Surrogate-model predictions

Calculations on neodymium monotelluride (100) [Fm3̄m] on Nb₂B₃(111) [Cmcm] with surrogate r2SCAN+rVV10 yield a W_sep of 1.9 J/m2.
With surrogate r2SCAN+rVV10, we obtain for Fm-3m KI(100) on P63/mmc AgCoO2(0001) a W_sep of 0.7 J/m2.
Calculations on LuIr₂(111) [Fd3̄m] on IrGe₄(0001) [P3₁21] with surrogate r2SCAN+rVV10 yield a W_sep of 3.4 J/m2.
With surrogate r2SCAN+rVV10, we obtain for Fm-3m Al(100) on Pm-3m TaIr3(110) a W_sep of 5.5 J/m2.